Estimates, from a fitted model

For each compound: ML-estimated Debye θ [K]; ML-estimated hardness [GPa]; ML-estimated CTE [10⁻⁶/K]; ML-estimated highest phonon frequency [meV]; ML-estimated shear modulus [GPa]
Sr2Ta5O9 439, 12.5, 7.8, 84.1, 110
Sr0.05Mg2.95Sb1.4925Bi0.4975S0.01 208, 0.64, 21.0, 32.2, 15
Li0.3Nb0.5V0.5S2 352, 4.19, 14.0, 55.2, 39
In2Au3 160, 2.59, 18.0, 20.3, 23
MgPd2Bi 167, 2.03, 19.2, 27.0, 24
Tb5Te2O10F3 339, 5.7, 11.8, 92.0, 47
LaSi2In4Ru 258, 3.76, 12.6, 41.3, 40
RbRu2O6 307, 6.0, 11.5, 90.7, 42
HfRhSb 297, 7.7, 7.7, 25.2, 69
Bi2Pd3Si 176, 3.39, 14.5, 41.2, 26
Al0.57Ga0.43GeSr 283, 3.63, 15.1, 42.2, 36
Nb0.87Mo0.13B2 844, 25.8, 7.3, 102, 220
YbZr2Si 268, 6.0, 9.5, 39.9, 44
CuGe2Rh2 320, 6.2, 12.2, 37.8, 66
thallium(III) bromide 104, 0.394, 34.5, 27.3, 5.7
CsNi2S2 198, 2.21, 26.5, 46.0, 18
CuNV (space group Im-3m) 507, 8.9, 10.7, 78.4, 100
TbB2C 611, 11.6, 8.0, 166, 120
Cs2Ge3 152, 1.72, 26.4, 32.8, 10
Nb(CoSi)6 602, 13.6, 9.7, 59.3, 130
SmAsAu 235, 3.28, 13.4, 22.9, 44
HfMnNbVSc 278, 4.73, 9.2, 35.4, 45
H0.88Nb3O0.8N3.2 467, 16.6, 7.9, 133, 120
HfCu4.4Ag0.6 304, 5.8, 13.4, 37.3, 62
Nb3O 397, 7.9, 7.4, 61.3, 90
Sr6LaFeB6Se18 211, 2.32, 14.6, 92.5, 16
NbNiAl 389, 9.2, 9.5, 45.7, 71
LiLuW2O8 328, 5.1, 9.8, 115, 44
TbSiIn 290, 3.39, 13.4, 37.3, 43
MoCoPb (space group F-43m, cubic) 258, 4.38, 11.0, 30.4, 53
BaPt4Si12 341, 9.4, 9.4, 53.3, 44
BaLi2S2SnTe2 205, 1.98, 16.0, 49.3, 15